Neural-network predictions for possibly hypothetical materials (not calculations)

Formula; Space group; Case; Functional; Work function φ [eV]
Ga2SbTe3; Immm; (001)-oriented surface; ML-RPBE; 4.39